Surrogate-model predictions

crystal; system; theory; binding energy (positive if they attract) (Ba_Hf(-2) + v_Hf(-2) → Ba_Hf–v_Hf(-4)) [eV]
m-HfO₂; vacancy-barium pair (V_Hf–Ba_Hf); ML-HSE06 hybrid DFT; 1.51